Source of all values: a machine-learned model estimating the named method's output, not calculations or measurements. Some random noise has been added.

The short answer is that the ML-HSE06 neutral-state binding energy for the vanadium-on-Si substitution and Ca on the Ge sublattice in adjacent positions in the SiGe, ordered as zinc blende (the real alloy is random) lattice is 3.12 eV.
ML-HSE06 puts the pair binding energy (neutral charge states, negative if unbound) for Ru on a host lattice site and one Ti atom in an interstitial position on neighbouring sites in germanium at 1.96 eV.
Question: For the first-neighbour pair formed by one Al atom in an interstitial position and Hf at an interstitial site in SiGe, ordered as zinc blende (the real alloy is random) (remark: all defects neutral), what is the pairwise binding energy in ML-HSE06? Answer: 1.3 eV.
As for a single O interstitial trapped by a cluster of one P substituted next to a vacancy in germanium (remark: all defects neutral), the interstitial-to-cluster binding energy with ML-HSE06 comes out at 1.5 eV.
The ML-HSE06 result for the pairwise binding energy of an interstitial O atom paired with interstitial Hf at nearest-neighbour distance in SiGe, ordered as zinc blende (the real alloy is random) (remark: all defects neutral) is about 1.02 eV.
If ML-HSE06 is used for the nearest-neighbour configuration of substitutional Ca on the Si site and Bi on the Si sublattice in SiGe, the resulting binding energy (cost of moving the two defects far apart, all species neutral) is 1.0 eV.
We report the ML-HSE06 interstitial trapping energy for the defect in Si made by adding a single Au interstitial to the S2V cluster (remark: all defects neutral) as 4.0 eV.
The binding energy (separated minus paired, all defects neutral) for a pair of adjacent defects in Si (Fd-3m) comprising Zr substituting for Si and Zr at a site normally held by Si, according to ML-HSE06, is about 1.9 eV.
System: germanium with a single N interstitial sitting right next to substitutional F; functional: ML-HSE06; pair binding energy (neutral charge states, negative if unbound): 2.45 eV.
With ML-HSE06, the interstitial-to-cluster binding energy for a cluster of one As substituted next to a vacancy in silicon after capturing an interstitial B atom (remark: all defects neutral) is 6.86 eV.
The ML-HSE06 functional places the pair dissociation energy (energy needed to split the neutral pair into isolated neutral defects) for a single F atom replacing Si with La at a site normally held by Ge as its nearest neighbour in SiGe, ordered as zinc blende (the real alloy is random) at 4.1 eV.
The trapping energy (energy released when the neutral cluster binds one more neutral interstitial) for a single Na interstitial trapped by the dopant-decorated vacancy S2V in Ge, according to ML-HSE06, is about 2.3 eV.
What does ML-HSE06 give for the binding energy (cost of moving the two defects far apart, all species neutral) of Sr on the Si sublattice paired with F at an interstitial site at nearest-neighbour distance in Si? 2.6 eV.
Question: For a pair of adjacent defects in Ge (Fd-3m) comprising Zn on the Ge sublattice and substitutional Ca, what is the binding energy (separated minus paired, all defects neutral) in ML-HSE06? Answer: 1.4 eV.
For the pairing energy (isolated neutral defects minus neutral pair, positive if bound) for As substituting for Ge in the first coordination shell of the Ba_Ge substitutional defect in Ge, the ML-HSE06 value is 2.06 eV.
The predicted pairing energy (isolated neutral defects minus neutral pair, positive if bound) for the C_i defect in the first coordination shell of Ni at an interstitial site in SiGe (F-43m), using ML-HSE06, is about 1.0 eV.
